Estimates, from a fitted model

Columns: ML-estimated fundamental gap [electron volts]; ML-estimated volume per atom [Å^3]; ML-estimated modulus of rigidity [GPa]; ML-estimated thermal conductivity [W/mK]
Ag6ClO5P, 2.19 15.4 15.1 0.73
Cs2Cd3Se4 (cesium cadmium selenide), 2.66 32 11.1 0.65
BiBr9Cs3Sb, 2.39 38 7.3 0.245
B3KO10P2, 7.81 11.7 34.9 3.28
HgS0.95Se0.05, 1.25 25 14.5 0.73
Co0.9Mn0.1Cl2, 3.80 22 11.7 2.28
Ba2Mn0.5Co0.5Ag2S2O2, 1.62 19.0 32.3 1.03
HoCrS3, 1.10 18.3 51 1.88